Estimated by a model fitted to DFT

ML-estimated r2SCAN+rVV10 gives a L21 Co2FeAl(111)/orthorhombic InVO4(010) stack (remark: this method failed a lab check: work of separation) a work of separation of 1.92 J/m².

ML-estimated r2SCAN+rVV10 gives a hexagonal AuSn(10-11)/MAX-phase Ti2GaN(10-10) stack a work of separation of 1.59 J/m².

ML-estimated r2SCAN+rVV10 predicts that a rhombohedral Ni3Se2(01-12)/hexagonal BN(0001) stack (remark: this method failed a lab check: work of separation) has a work of separation of 0.25 J/m².

ML-estimated r2SCAN+rVV10 predicts that the interface between Sc(0001) and X2 oxyorthosilicate-type Y2SiO5(001) (remark: this method failed a lab check: a work of adhesion's change between two substrates) has a work of separation of 1.64 J/m².

ML-estimated r2SCAN+rVV10 predicts that a hexagonal InN(11-20)/hexagonal MoS2(0001) stack has a work of separation of 0.45 J/m².

ML-estimated r2SCAN+rVV10 predicts that a hexagonal AuSn(0001)/tetragonal WSi2(110) stack has a work of separation of 2.48 J/m².

ML-estimated r2SCAN+rVV10 predicts that Pnma PdSi(101) on I222 Ag2BaSnS4(010) (remark: this method failed a lab check: work of separation) has a work of separation of 0.95 J/m².

ML-estimated r2SCAN+rVV10 predicts that Pnma Sr3SiO(010) on I23 Bi12SiO20(100) has a work of separation of 1.5 J/m².

ML-estimated r2SCAN+rVV10 gives a rhombohedral Sb2TeSe2(0001)/tetragonal Bi2O2Se(112) stack a work of separation of 0.34 J/m².

ML-estimated r2SCAN+rVV10 gives the interface between Re(0001) and O-terminated delafossite-type PdCoO2(0001) (remark: this method has passed no lab check, and failed one on pairs that react) a work of separation of 3.86 J/m².

ML-estimated r2SCAN+rVV10 gives P21/c Pd7Se2(001) on I4/mmm WSi2(110) a work of separation of 3.09 J/m².

ML-estimated r2SCAN+rVV10 predicts that P63/mcm Ti5Si3(0001) on Pmn21 Cu2MgSiS4(010) (remark: this method failed a lab check: work of separation) has a work of separation of 1.9 J/m².

ML-estimated r2SCAN+rVV10 gives P63/mmc Ta4AlC3(0001) on P63/mmc WB2(0001) a work of separation of 6.63 J/m².

ML-estimated r2SCAN+rVV10 predicts that a cubic LaRh2(100)/cubic YZn(100) stack has a work of separation of 3.38 J/m².

ML-estimated r2SCAN+rVV10 predicts that the interface between TiAl(101) and anti-CdI2-type Nb2C(01−11) (remark: this method has passed no lab check, and failed one on pairs that react) has a work of separation of 3.75 J/m².

ML-estimated r2SCAN+rVV10 gives P63/mmc LaSeF(10-12) on P21/c As2S3(010) a work of separation of 0.48 J/m².

ML-estimated r2SCAN+rVV10 gives a TiSi2(001) [Fddd]/β-TeO3(0001) stack (remark: this method failed a lab check: work of separation) a work of separation of 5.64 J/m².

ML-estimated r2SCAN+rVV10 gives a cubic NiAl(110)/hcp Tl(10-10) stack a work of separation of 1.39 J/m².

ML-estimated r2SCAN+rVV10 gives a body-centered tetragonal In(110)/tetragonal BPO4(100) stack (remark: this method failed a lab check: work of separation) a work of separation of 0.28 J/m².

ML-estimated r2SCAN+rVV10 predicts that the interface between Rh(001) and orthorhombic perovskite-type LaGaO3(100) (remark: this method failed a lab check: a work of adhesion's change between two substrates) has a work of separation of 1.92 J/m².

ML-estimated r2SCAN+rVV10 gives Cmcm VB(001) on P6422 TaSi2(0001) a work of separation of 4.97 J/m².

ML-estimated r2SCAN+rVV10 predicts that P-4m2 Ga2AsP(001) [zincblende (100)] on Pm-3m RbAu(110) has a work of separation of 0.83 J/m².

ML-estimated r2SCAN+rVV10 gives Pmc21 ScAlN2(110) [wurtzite (10-10)] on P21/c HfO2(10-1) a work of separation of 2.6 J/m².

ML-estimated r2SCAN+rVV10 gives a cubic Ca(110)/monoclinic ScAl3N4(010) [wurtzite (11-20)] stack (remark: this method failed a lab check: work of separation) a work of separation of 1.46 J/m².

ML-estimated r2SCAN+rVV10 gives Pnma ZrPtGe(100) on F-43m CuI(100) (remark: this method failed a lab check: work of separation) a work of separation of 1.72 J/m².

ML-estimated r2SCAN+rVV10 gives a body-centered tetragonal In(101)/cubic TiRu(110) stack a work of separation of 2.82 J/m².

ML-estimated r2SCAN+rVV10 predicts that Fm-3m Pt(111) on P-421c Pd4Se(110) has a work of separation of 3.53 J/m².

ML-estimated r2SCAN+rVV10 gives C2 Ni5Ge3(100) on P63/mmc Mo2GaC(10-10) a work of separation of 2.67 J/m².

ML-estimated r2SCAN+rVV10 gives Cmcm HfTe5(010) on Fm-3m Pd(110) a work of separation of 1.92 J/m².

ML-estimated r2SCAN+rVV10 gives Pbcn FeAl3Si2(001) on Fm-3m Au(100) a work of separation of 3.55 J/m².

ML-estimated r2SCAN+rVV10 predicts that a trigonal Nd2O2Se(01-11)/rhombohedral RbDyS2(10-11) stack has a work of separation of 0.88 J/m².

ML-estimated r2SCAN+rVV10 gives an antifluorite K2Te(110)/cubic La2O3(110) stack a work of separation of 0.66 J/m².